{"compound": "beryllium oxide (11−20)/palladium (001) interface", "method": "ML-r2SCAN+rVV10 with HSE06 band edges", "Schottky barrier Φ_n [eV]": 5.65}
{"compound": "InGaO3", "space_group": "R-3", "system": "Cl at the O position, in the growth environment that most promotes this defect", "method": "ML-r2SCAN with HSE06 band edges", "remark": "further charges may be stable", "formation energy (E_F = E_g/2) [eV]": 0.78}
{"compound": "NpNS", "space_group": "P4/nmm", "method": "ML-hybrid DFT (HSE06)", "estimated E_g [eV]": 0.23}
{"compound": "LuCrO4F", "space_group": "P-1", "method": "ML-DFT (r2SCAN)", "remark": "without LO-TO splitting", "maximum zone-center phonon frequency (no LO-TO splitting) [1/cm]": 1013}
{"compound": "AlGeCN", "space_group": "Pc", "system": "temperature: 300", "method": "ML-r2SCAN+rVV10", "direction-averaged phonon thermal conductivity of the isotopically pure crystal at room temperature from the Boltzmann transport equation with r2SCAN [W/mK]": 180}
{"compound": "PtTiO4", "space_group": "C2/m", "system": "Pt vacancy", "method": "ML-hybrid DFT (HSE06)", "remark": "further charges may be stable", "(+1/0) thermodynamic transition level above the valence band edge [eV]": 0.64}
{"compound": "Sr2TaN3", "space_group": "C2/c", "method": "ML-DFT (r2SCAN)", "electronic dielectric constant": 5.20}
{"compound": "amorphous Be0.8Y0.2O1.1 on top of 1L molybdenum disulfide", "method": "ML-r2SCAN with hybrid band edges", "remark": "a learned potential made the glass; this method failed a lab check", "CBO (Be0.8Y0.2O1.1 relative to MoS2) [eV]": 3.69}
{"compound": "SiSnGe4S8", "space_group": "P2_1/c", "method": "ML-r2SCAN+rVV10", "G [GPa]": 13.4}
{"compound": "MnInCr4O8", "space_group": "F-43m", "method": "ML-DFT (r2SCAN)", "remark": "without LO-TO splitting", "maximum zone-center phonon frequency (no LO-TO splitting) [1/cm]": 655}
{"compound": "YIr2Li", "space_group": "P4/mmm", "system": "(101) facet", "method": "ML-DFT (r2SCAN)", "workfunction [eV]": 3.49}
{"compound": "AgV(SeO4)2", "space_group": "C2/m", "method": "ML-hybrid DFT (HSE06)", "electronic dielectric constant": 3.36}
{"compound": "Cr(110) on Nb2C(0001) (anti-CdI2 structure)", "method": "ML-r2SCAN+rVV10", "remark": "this method failed a lab check", "W_sep [J m-2]": 4.81}
{"compound": "rhodium dioxide/germanium (110)", "method": "ML-r2SCAN with HSE06 band edges", "remark": "this method failed a lab check", "Schottky barrier Φ_n [eV]": 0.51}
{"compound": "R-3m Sb(01-15) on R-3 La4Ti3O12(10-14)", "method": "ML-r2SCAN+rVV10", "remark": "this method failed a lab check", "W_sep [J m-2]": 0.47}
{"compound": "PdCoF6", "space_group": "R-3", "method": "ML-DFT (r2SCAN)", "electron effective mass [m_0]": 3.9}